Surrogate-model predictions

formula & space group & system & method & remark & result \\
\hline
low quartz (O₂Si) & - & lithium at an interstitial site paired with lithium at an interstitial site (Liᵢ–Liᵢ) & ML-predicted HSE06 & shallow levels aren't counted & transition level (+2/0) above Ev 4.97 eV \\
monoclinic Ga₂O₃ & - & potassium at an interstitial site paired with manganese at an interstitial site (Kᵢ–Mnᵢ) & ML-estimated HSE06 & shallow levels aren't counted & double donor level (+2/+1) above Ev 3.23 eV \\
wurtzite GaN & P63mc & interstitial F next to interstitial Ga & surrogate HSE06 & shallow levels aren't counted & transition level (+2/0) above Ev 2.57 eV \\
wurtzite AlN & - & substitutional sulfur on the nitrogen site paired with substitutional antimony on the aluminum site (S_N–Sb_Al) & ML-HSE06 & shallow levels aren't counted & acceptor level (0/-1) above Ev 4.8 eV \\
zinc-blende GaAs & F-43m & P on Ga's site next to interstitial Mn & surrogate HSE06 & shallow levels aren't counted & double donor level (+2/+1) above Ev 0.33 eV \\
HfZrO4 & Pc & N on O's site next to Si on Zr's site, an ordered alloy & surrogate HSE06 & shallow levels aren't counted & double donor level (+2/+1) above Ev 2.23 eV \\
monoclinic HfO2 & P21/c & W on Hf's site next to interstitial Cu & ML-HSE06 & shallow levels aren't counted & transition level (+4/+3) above Ev 1.73 eV \\
corundum (Al₂O₃) & - & substitutional barium on the aluminum site paired with beryllium at an interstitial site (Ba_Al–Beᵢ) & ML-estimated HSE06 & shallow levels aren't counted & triple donor level (+3/+2) above Ev 0.44 eV \\